tetragonal MgBeGe2N4 (I-4), missing N atom | ML-HSE06 (remark: further charges may be stable) | (0/+1) CTL above the VBM 2.75 eV